Compound & Space group & Method & Index of refraction for c-polarized light (589 nm) \\
\hline
CsPaBr6 & R-3m, No. 166 & ML-r2SCAN+rVV10 shifted to the HSE06 gap & 1.9 \\
Ag2PbCdF8 & P1 & ML-r2SCAN shifted to the HSE06 gap & 1.9 \\
ScSbO3 & R-3, No. 148 & ML-r2SCAN shifted to the HSE06 gap & 2.0 \\
Rb2MgSnO4 & I-42m, No. 121 & ML-r2SCAN+rVV10 shifted to the HSE06 gap & 1.8 \\
HfTiON2 & Ibca & ML-r2SCAN shifted to the HSE06 gap & 2.8 \\
LaVSb2O8 & Cmmm, No. 65 & ML-r2SCAN+U shifted to the HSE06 gap & 2.1 \\
Sr7Mg5Cd12As16 & P-3m1 & ML-r2SCAN+rVV10 shifted to the HSE06 gap & 3.8 \\
TlNiRuF6 & C2, No. 5 & ML-r2SCAN shifted to the HSE06 gap & 1.6 \\
Ca5PN5 & Pbcm, No. 57 & ML-r2SCAN shifted to the HSE06 gap & 2.3 \\
GdLa(PO4)2 & I-4m2, No. 119 & ML-r2SCAN shifted to the HSE06 gap & 1.7 \\
Ra2PtSnO6 & R-3m, No. 166 & ML-r2SCAN shifted to the HSE06 gap & 2.3 \\
Fr2KPdF6 & I4/mmm, No. 139 & ML-r2SCAN shifted to the HSE06 gap & 1.6 \\
PtMoO4 & P4/n, No. 85 & ML-r2SCAN+U shifted to the HSE06 gap & 2.5 \\
PbPt(CN)4 & P42/mcm, No. 132 & ML-r2SCAN shifted to the HSE06 gap & 2.1 \\
K2MgBr4 & I4/mmm, No. 139 & ML-r2SCAN+rVV10 shifted to the HSE06 gap & 1.7 \\
Na3Bi3PuTe8 & R-3m & ML-r2SCAN+rVV10 shifted to the HSE06 gap & 3.3 \\
RbYO2 & R-3m, No. 166 & ML-r2SCAN shifted to the HSE06 gap & 1.8 \\
Ce3SbBr3Cl2 & R3, No. 146 & ML-r2SCAN+U+rVV10 shifted to the HSE06 gap & 2.6 \\
Li2PbF4 & I41/amd & ML-r2SCAN shifted to the HSE06 gap & 1.7 \\
KNiThSe3 & Cmcm, No. 63 & ML-r2SCAN+rVV10 shifted to the HSE06 gap & 2.9 \\
AcSrPuO6 & P312, No. 149 & ML-r2SCAN shifted to the HSE06 gap & 2.2 \\
Gd2CuO4 & I4/mmm, No. 139 & ML-r2SCAN shifted to the HSE06 gap & 2.0 \\
RbKCaH4 & I4mm, No. 107 & ML-r2SCAN shifted to the HSE06 gap & 1.7 \\
NaCu2NbSe4 & P-42m, No. 111 & ML-r2SCAN+rVV10 shifted to the HSE06 gap & 2.6 \\
HfNp3Tl3Co2O15 & P-1 & ML-r2SCAN shifted to the HSE06 gap & 2.3 \\
Cs3AsF6 & R3, No. 146 & ML-r2SCAN shifted to the HSE06 gap & 1.6 \\
GaDyN2 & P3 & ML-r2SCAN shifted to the HSE06 gap & 2.5 \\
BaMgGe & Pnma & ML-r2SCAN shifted to the HSE06 gap & 4.3 \\
YPuO4 & P4/mmm, No. 123 & ML-r2SCAN shifted to the HSE06 gap & 2.9 \\
Sr3In(BO3)3 & R-3, No. 148 & ML-r2SCAN shifted to the HSE06 gap & 1.7 \\
ZnHgW2O8 & P-1, No. 2 & ML-r2SCAN+rVV10 shifted to the HSE06 gap & 2.2 \\
LuSeBr & P212121, No. 19 & ML-r2SCAN+rVV10 shifted to the HSE06 gap & 2.3 \\